Surrogate-model predictions

surrogate r2SCAN+rVV10 run on Fm-3m Ir(110)/P6/mmm HfB2(11-20) interface finished: work of separation = 5 J/m²
surrogate r2SCAN+rVV10 run on Cmcm FeAl6(111)/Pnma Ni2Si(100) interface finished: work of separation = 3.8 J/m²
surrogate r2SCAN+rVV10 run on Cmcm LaRh(111)/Pm-3m HfRu(110) interface finished: work of separation = 3.3 J/m²
surrogate r2SCAN+rVV10 run on Fm-3m Pd(100)/Cmcm HfTe5(010) interface finished: work of separation = 1.6 J/m²
surrogate r2SCAN+rVV10 run on P42/mnm CrO2(110) on Pm-3m HoRh(110) finished: work of separation = 3.3 J/m²
surrogate r2SCAN+rVV10 run on P63/mmc Dy(0001)/Fd-3m Ti2C(100) interface finished: work of separation = 2.7 J/m²
surrogate r2SCAN+rVV10 run on Im-3m Nb(110)/Pm-3m ZrRh3(100) interface finished: work of separation = 5.7 J/m²
surrogate r2SCAN+rVV10 run on Pnnm PtGe2(010)/Pm-3m Ti3AlC(100) interface finished: work of separation = 2.9 J/m²
surrogate r2SCAN+rVV10 run on C2/m Nb6C5(110)/Fm-3m Co2MnSn(111) interface finished: work of separation = 4.4 J/m²
surrogate r2SCAN+rVV10 run on P4/nmm ThOTe(001)/Pmna PdP2O6(010) interface finished: work of separation = 0.4 J/m²
surrogate r2SCAN+rVV10 run on I4/mmm TiAl3(112)/P42/n Nb3Si(100) interface finished: work of separation = 3.7 J/m²
surrogate r2SCAN+rVV10 run on Fm-3m Pt(111)/I-42d MgSiAs2(001) interface (remark: this method failed a lab check: work of separation) finished: work of separation = 3.1 J/m²
surrogate r2SCAN+rVV10 run on P4/mmm MnAl(001)/Fm-3m Rb2Se(111) interface (remark: this method failed a lab check: work of separation) finished: work of separation = 0.3 J/m²
surrogate r2SCAN+rVV10 run on Pm-3m Pd3Sn(110)/P21/m ZrTe3(10-1) interface finished: work of separation = 2 J/m²
surrogate r2SCAN+rVV10 run on P42/nmc ZrO2(100)/Pnma BaI2(101) interface finished: work of separation = 0.6 J/m²
surrogate r2SCAN+rVV10 run on Pnma GeS(100)/P-3m1 CaMg2N2(10-11) interface finished: work of separation = 0.9 J/m²